README: all listed values are machine-learned estimates of what the stated method would give and should not be cited as calculations or measurements. Some random noise has been added.

Result for the complex formed when an extra Cr atom between lattice sites joins a cluster of four Mg substituted next to a vacancy in diamond-cubic germanium, ML-HSE06 level, attachment energy (one extra neutral interstitial joining a neutral cluster, positive if bound): 2.45 eV.
The E_bind (positive if bound) for neutral defects obtained with ML-HSE06 for a P–Te defect pair (P_{Ge}–Te_{Ge}) in diamond-cubic germanium (Fd-3m) is 0.82 eV.
Property: minimum segregation energy (interface minus semiconductor interior, at the most favourable site); system: one Cl atom in an interstitial position at the junction of Sr₅Si₃ and SiGe(100) (remark: an idealized interface); ML-r2SCAN value: -5.5 eV.
Going by ML-HSE06, the trapping energy (energy released when the neutral cluster binds one more neutral interstitial) for a dopant-vacancy complex of composition Te4V in diamond-cubic germanium after capturing one Au atom in an interstitial position should be 1.7 eV.
With the ML-HSE06 functional, the pairing energy (energy cost of separating the pair) for neutral pair from neutral constituents for the hydrogen-hydrogen pair (HO–HO) in monoclinic ordered Hf$_{0.5}$Zr$_{0.5}$O$_{2}$ (Pc, an ordered alloy) works out to about -0.18 eV.
The ML-HSE06 result for the binding energy (positive if they attract) (between neutral defects) of In on Zn's site next to interstitial Cu in ZnTe (F-43m) is about 0.8 eV.
System: the Y_Ga–Cu_i center in monoclinic Ga2O3; functional: ML-HSE06; binding energy Eb (neutral pair from neutral constituents, positive = bound): 0.44 eV.
Turning to Mo-ended Mo₂B(001) covered first with H at 4.9 atoms per nm² and then with Mo(110) (remark: this method has passed no lab check, and failed one on pairs that react), the ML-r2SCAN+rVV10 impurity-modified work of separation amounts to about 4.9 J m⁻².
Next is a vacancy decorated with two B and two N on adjacent substitutional sites in α-Ge, where ML-HSE06 puts the total complex binding energy (summed formation energies of the neutral constituents minus that of the neutral cluster) at about 3.7 eV.
System: the interface between Pb(111) and B-ended TaB₂(0001) containing 12.1 atoms/nm² of C (remark: not checked against measurements); functional: ML-r2SCAN; work of adhesion (energy per area to part the interface into relaxed surfaces, leaving the impurity where the energy is lower): 0.1 J m⁻².
Here the complex binding energy (neutral pair from neutral constituents, energy released on pairing) for a complex of a F-on-Ge substitution and a F-on-Ge substitution (F(Ge)–F(Ge)) in zinc-blende SiGe (modeled as an ordered alloy) is given by ML-HSE06 as 1.5 eV.
Using ML-HSE06, we find that the Eb (energy cost of separating the pair) for neutral pair from neutral constituents for Hf on Ge's site next to La on Ge's site in diamond-cubic Ge (Fd-3m) is about 2.23 eV.
Our ML-HSE06 estimate of the interstitial trapping energy for the O interstitial held at a complex of one vacancy and three S on adjoining lattice sites in Si-I (remark: all defects neutral) is 1.4 eV.
The value we adopt for the ML-r2SCAN+rVV10 interfacial work of separation (both surfaces relaxed, impurity retained by the one that binds it more strongly) of an overlayer of Mg(0001) on B-ended ScB₂(112̄1) with 0.43 ML of H at the buried interface (remark: this method has passed no lab check, and failed one on pairs that react) is 2.1 J m⁻².
Density functional theory with ML-r2SCAN puts the bulk-to-interface transfer energy (dopant energy at the best interface site minus that in the semiconductor) for an extra Ni atom between lattice sites located at the SiGe(100)/a-Hf₀.₇Al₀.₃O₁.₅₉N₀.₁₈ boundary (remark: an idealized interface; a learned potential made the glass) at about -0.68 eV.
For an overlayer of Rh(111) on corundum-structured Al₂O₃(0001) with H at a coverage of 0.15 ML at the buried interface (remark: not checked against measurements), the ML-r2SCAN work of adhesion (energy per area to part the interface into relaxed surfaces, leaving the impurity where the energy is lower) is about 0.77 J m⁻².
For HfGe₂ (C49) on Si(100) with one Be atom in place of a host Si atom at the interface (remark: an idealized interface), the ML-r2SCAN segregation energy (minimum dopant energy over interface sites minus its energy within the semiconductor) is -1.5 eV.
